Estimated by a model fitted to DFT

At the estimated HSE06 level, the first-neighbour pair formed by one F atom in an interstitial position and N on the O sublattice in rock-salt MgO shows a complex binding energy for total charge +3 of 2.84 eV.

At the ML-estimated HSE06 level, a nearest-neighbor pair of lanthanum in place of one gallium atom and a bromine atom occupying an arsenic site in zinc-blende GaAs (F-43m) shows a binding energy (positive if they attract) (Br_As(+2) + La_Ga(0) → Br_As–La_Ga(+2)) of 0.33 eV.

At the ML-estimated HSE06 level, S on P's site next to interstitial O in zinc-blende InP shows a binding energy (positive if they attract) (Fermi level at the conduction band's bottom) of 0.14 eV.

At the surrogate HSE06 level, the first-neighbour pair formed by the W_Y substitutional defect and the Zn-on-Y substitution in cubic Y2O3 (Ia-3) (remark: shallow levels aren't counted) shows an energy of the +1/0 transition above the valence band top of 3.31 eV.

According to ML-predicted HSE06, a complex of Te in place of one O atom and an extra, interstitial Si atom in α-quartz SiO2 (remark: shallow levels aren't counted) has a +3/+2 ionization level above the VBM of 0.25 eV.

At the ML-r2SCAN level, interstitial Fe with charge +3 in rhombohedral LaAlO3 shows a hopping barrier for long-range diffusion of 2.14 eV.

At the estimated HSE06 level, a complex of Cu replacing a Zr atom and a Ga atom occupying a Hf site in Hf0.5Zr0.5O2 in hafnia's polar orthorhombic form, with Hf and Zr in alternate (001) planes (remark: shallow levels aren't counted) shows a E(-1/-2) − E_VBM of 1.34 eV.

At the estimated HSE06 level, a nearest-neighbor pair of a vacancy on the Mo site and a Zr atom occupying a Mo site in bulk 2H-MoS2 (remark: shallow levels aren't counted) shows a transition level above valence band (-1/-2) of 0.32 eV.

At the ML-estimated HSE06 level, a complex of Si on the Ga site and interstitial Na in β-Ga2O3 shows a binding energy (positive if they attract) (between neutral defects) of -0.39 eV.

According to ML-estimated HSE06, a complex of Hf occupying one B site and Nb at a site normally held by B at nearest-neighbour separation in cubic BAs (F-43m) (remark: shallow levels aren't counted) has a thermodynamic charge transition level (+3/+2) from the valence band of 0.09 eV.

According to surrogate r2SCAN, P migration by the interstitial mechanism in ZnO (P63mc) (wurtzite, charge -1) has a hopping barrier for long-range diffusion of 1.22 eV.

At the estimated HSE06 level, a Mg_Zn substitution paired with a Mg_Zn substitution in zinc-blende ZnS (F-43m) shows a pair binding energy (Mg_Zn(0) + Mg_Zn(0) → Mg_Zn–Mg_Zn(0)) of 0.04 eV.

According to ML-estimated HSE06, the V_B-Na_i complex in cubic BN has a complex binding energy, v_B(-2) + Na_i(+1) → v_B–Na_i(-1) of 4.23 eV.

According to ML-predicted HSE06, a nearest-neighbor pair of Mg at a Zr site and Li replacing a Zr atom in monoclinic ZrO2 (remark: shallow levels aren't counted) has a -1/-3 charge-state transition energy above the VBM of 1.73 eV.

According to estimated r2SCAN, the -2 state of As_Si + V_Si complex in Si (Fd-3m) (diamond-cubic) has a rate-limiting migration barrier of 1.16 eV.

At the ML-estimated HSE06 level, the Br_Te-Y_Cd complex in zinc-blende CdTe (remark: shallow levels aren't counted) shows a transition level above valence band (+2/0) of 1.36 eV.

At the ML-r2SCAN level, Hf_i(+2) in In2O3 (bixbyite) shows a hopping barrier for long-range diffusion of 1.89 eV.

According to ML-HSE06, substitutional P on the In site in the first coordination shell of Nb on the Ga sublattice in InGaZnO4 (P2/m) (an ordered alloy) has a Fermi-level-dependent binding energy at mid-gap of -0.65 eV.

At the ML-HSE06 level, C on Ge's site next to Zn on Ge's site in diamond-cubic Ge shows a binding energy for all-neutral constituents of 0.4 eV.

According to surrogate r2SCAN, P on Co moving with a neighbouring V_Co in fluorite-type CoSi2 has a hopping barrier for long-range diffusion of 2.73 eV.

According to estimated r2SCAN, Re substituting Ti and migrating via a Ti vacancy in the -3 charge state in TiO2 (I41/amd) (anatase) has a diffusion barrier of 2.87 eV.

According to surrogate HSE06, the Sb-on-Sn substitution next to F at an interstitial site in tetragonal rutile SnO2 (remark: shallow levels aren't counted) has a +1/0 level, VBM-referenced of 0.52 eV.

At the estimated HSE06 level, the Sn_Si-V_O pair in hafnon (HfSiO4) (remark: shallow levels aren't counted) shows a thermodynamic charge transition level (0/-2) from the valence band of 5.71 eV.

According to ML-predicted HSE06, the first-neighbour pair formed by W on the Hf sublattice and one W atom in place of a host Hf atom in o-HfO2 (Pca21) has a pair binding energy (W_Hf(-1) + W_Hf(-1) → W_Hf–W_Hf(-2)) of 0.36 eV.